# Machine-learning estimates for real and hypothetical materials (not first-principles results)

Crystal & Symmetry & System & Functional & Surface energy [J/m2] \\
\hline
SrCuScTe3 & Cmcm & (001) surface & ML-r²SCAN+rVV10 & 0.6 \\
BaTaO3 & No. 194 & (11-20) slab & ML-r²SCAN+rVV10 & 1.2 \\